* amorphous As5Ge5Si5S85: ML-r2SCAN+D3 (remark: a learned potential made the glass) estimated band gap excluding tail states 2.47 eV